Estimated by a model fitted to DFT

1. orthorhombic W2C (010)/cubic DyH2 (110) junction: estimated r²SCAN+rVV10 work of separation 3.03 J m⁻²
2. bcc Li (100)/bcc Na (100) junction: estimated r²SCAN+rVV10 work of separation 0.55 J m⁻²